Estimated by a model fitted to DFT

We ran surrogate r2SCAN+rVV10 on Fm-3m RbF(100) on Fm-3m LaN(100) and found that its work of separation is 0.26 J/m².
When P63/mmc Os(0001) on Cmcm CaTi2O4(001) is calculated with surrogate r2SCAN+rVV10, the work of separation is 2.76 J/m².